crystal	space group	case	method	result
Ir	Fm-3m, No. 225	dilute Pd solute	ML-r²SCAN	dissolution energy from the elemental solute 0.63 eV
SnCd2Lu(001) surface	P4/mmm, No. 123	-	ML-r²SCAN	S adsorption energy (r2SCAN) -2.42 eV